| Formula | Space group | Theory | Work function Φ [eV] |
|---|---|---|---|
| Ba3Co3Cu5Ge8(110) slab | I4/mmm | ML-r²SCAN | 3.37 |